non-crystalline Se0.52P0.37S0.11 was studied in ML-r²SCAN with HSE06's shift (remark: a learned potential made the glass; this method failed a lab check), where its predicted optical band gap (Tauc) equals 1.83 eV.
Within ML-r²SCAN with HSE06's shift, non-crystalline Te0.48As0.33Ge0.19 (remark: a learned potential made the glass; this method failed a lab check) is found to have a predicted optical band gap (Tauc) of 0.67 eV.
amorphous Zn58Si26Ti16 oxide was studied in ML-r²SCAN with HSE06's shift (remark: a learned potential made the glass; this method failed a lab check), where its predicted optical band gap (Tauc) equals 4.16 eV.
Within ML-r²SCAN with HSE06's shift, amorphous Na52S48 oxynitride with 6% N (remark: a learned potential made the glass; this method failed a lab check) is found to have a predicted optical band gap (Tauc) of 5.85 eV.
non-crystalline Al0.65Si0.2Zr0.15O1.68 was studied in ML-r²SCAN with HSE06's shift (remark: a learned potential made the glass; this method failed a lab check), where its predicted optical band gap (Tauc) equals 5.66 eV.
Within ML-r²SCAN with HSE06's shift, non-crystalline Se0.52As0.31Ag0.17 (remark: a learned potential made the glass; this method failed a lab check) is found to have a predicted optical band gap (Tauc) of 1.04 eV.
Within ML-r²SCAN with HSE06's shift, non-crystalline Ta0.38Hf0.38Zr0.16Sr0.08O2.11 (remark: a learned potential made the glass; this method failed a lab check) is found to have a predicted optical band gap (Tauc) of 4.92 eV.
non-crystalline Zr0.48Ba0.24Hf0.2Ti0.08O1.76 was studied in ML-r²SCAN with HSE06's shift (remark: a learned potential made the glass; this method failed a lab check), where its predicted optical band gap (Tauc) equals 4.84 eV.
Within ML-r²SCAN with HSE06's shift, amorphous Ta62Al38 oxide (remark: a learned potential made the glass; this method failed a lab check) is found to have a predicted optical band gap (Tauc) of 4.84 eV.
non-crystalline W0.54Ti0.46O2.54 was studied in ML-r²SCAN with HSE06's shift (remark: a learned potential made the glass; this method failed a lab check), where its predicted optical band gap (Tauc) equals 4.03 eV.
Within ML-r²SCAN with HSE06's shift, non-crystalline In0.66Si0.22Ti0.12O1.67 (remark: a learned potential made the glass; this method failed a lab check) is found to have a predicted optical band gap (Tauc) of 3.27 eV.
Within ML-r²SCAN with HSE06's shift, non-crystalline Na0.61Zr0.3Hf0.09O1.08 (remark: a learned potential made the glass; this method failed a lab check) is found to have a predicted optical band gap (Tauc) of 4.88 eV.